Machine-learning estimates, not calculations

[ML-HSE06] m-HfO2, Ag_Hf-La_Hf pair: binding energy (positive if they attract) (Ag_Hf(+1) + La_Hf(0) → Ag_Hf–La_Hf(+1)) = 0.94 eV
[estimated HSE06] 4H-SiC, complex of a scandium atom occupying a carbon site and a silicon atom occupying a carbon site (remark: shallow levels aren't counted): +3/+2 level below the conduction band minimum = 2.83 eV